Approximate values from a learned model (not calculations):

With an ML model of the study of a defect (r2SCAN, against HSE06's band edges), we obtain for S on Si's site in Y2SiO5 in C2/c (remark: further charges may be stable) a defect's formation energy in mid-gap, under the growth that favours it of 2.21 eV.
Calculations on RuAl₂(001) on Cu₂CdSnTe₄(001) with ML-r2SCAN+rVV10 (remark: this method failed a lab check) yield a work of separation of 1.40 J/m².
Calculations on Al₂O₁₂SrZr₄ in #224 (at T = 300 K) with ML-r2SCAN yield an isotopically pure lattice thermal conductivity of 4.1 W/(m K).
Calculations on the KTaO₃/SrTi₀.₂₅Ge₀.₇₅O₃ heterojunction on a (001) BaSnO₃ substrate with an ML model of a dielectric-dependent hybrid with spin–orbit coupling (remark: this method failed a lab check) yield an electron barrier from the first layer into the second of 0.01 eV.
Calculations on Zr vacancy migration in In₂Si₂Zr₅ in #64 (path: the easiest) with ML-r2SCAN on a learned potential's paths yield a migration barrier of 1.62 eV.
Calculations on KLiGe2 in I-42d with an ML model of an optimally tuned hybrid with spin-orbit coupling yield a predicted band gap of 1.51 eV.
With ML-r2SCAN+rVV10, we obtain for a neutral S vacancy defect (Vac_S) in KLi₂S₄Sb in #121 (S-rich limit) a formation energy of 1.16 eV.
Calculations on a S antisite on the Ga site (S_Ga) in AgGaS₂ in #122 with ML-HSE06 (remark: further charges may be stable) yield a transition level above valence band (0/-1) of 1.05 eV.
With ML-r2SCAN, we obtain for Mn6Al2CrCu7O17 in P-1 a static dielectric constant of 10.7.
Calculations on the (201) surface of Zr4C3O in Cmmm with ML-r2SCAN yield a work function of 2.84 eV.
Calculations on Bi₂MoO₈Ti in #2 with ML-QSGW yield a predicted band gap of 3.81 eV.
Calculations on Ta₂Si(101) on Gd₂BiO₂(001) with ML-r2SCAN+rVV10 (remark: this method failed a lab check) yield a work of separation of 2.72 J/m².
Calculations on the (100) surface of BaAg12 in I4/mmm with ML-r2SCAN yield a surface energy of 0.85 J/m2.
Calculations on a (101̄4)-oriented surface of Bi₂GeSb in #166 with ML-RPBE yield an adsorption energy of O by RPBE of 0.78 eV.
With ML-r2SCAN+rVV10, we obtain for a-Ti₀.₆₉Si₀.₃₁O₂ (remark: a learned potential made the glass) a formation energy of -3.17 eV/atom.
With an ML model of a learned potential, we obtain for amorphous Si62Y30Ta8 oxynitride with 30% N a density of 4.00 g/cm³.
Calculations on Ca₃Ni₈Pd in #166 with ML-r2SCAN yield a formation energy of -0.18 eV/atom.
Calculations on a (102)-oriented surface of AlAu₂Ga₃ in #123 with ML-r2SCAN yield a work function of 4.39 eV.
With ML-r2SCAN+rVV10 with HSE06 band edges, we obtain for the Sr₃Sn₂O₇(001)/CuGaSe₂(103) heterointerface a valence offset (film less substrate) of -2.70 eV.
With ML-r2SCAN+rVV10, we obtain for ClH₈NO₅SSn₁₂ in #2 a hole mass of 1.41 m_e.
Calculations on the (221) surface of BrF5 in Cmc21 with ML-r2SCAN yield a surface energy of 0.06 J/m2.
With ML-r2SCAN+rVV10 with HSE06 band edges, we obtain for Au(001) on AlF₃(101̄0) an electron barrier of 2.76 eV.
Calculations on an YPd₃(111)/GeSb₂Te₄(0001) Schottky contact with ML-r2SCAN+rVV10 with HSE06 band edges (remark: this method failed a lab check) yield an electron barrier of -0.05 eV.
Calculations on Sb and Ag on each other's sites in Ag4SbP3 in P-43m (charge: 0) with ML-r2SCAN+rVV10 yield an energy to exchange two nearby atoms of 1.30 eV.